# Approximate values from a learned model for real and hypothetical materials (not simulated directly)

1. CaGa2O6Si (space group #5): ML-r2SCAN shifted to the HSE06 gap predicted offset of the absorption onset above the band gap 0.235 eV
2. Ca8In2Ir (space group #12): ML-r2SCAN magnetization 0.027 T
3. GePt5 (space group #65): ML-r2SCAN vib. free energy (100 K) 13.6 meV atom⁻¹
4. FeTh (space group #221): ML-r2SCAN+rVV10 intensity reflection coefficient at 550 nm 61.5 %
5. Al3Au2CoRe (space group #63): ML-r2SCAN elastic constant C12 127 GPa
6. Fe2Mg3PtSr3 (space group #99): ML-r2SCAN+rVV10 average interband ε₂ between 800 and 2500 nm 34.4
7. K2Li14Ti3O14 (space group P21212), at 300 K: ML-r2SCAN lattice contribution to the thermal conductivity 2.00 W/(m·K)
8. ErMg2O6Sc (space group #146): ML-r2SCAN electron effective mass me* along the c direction 5.9 m0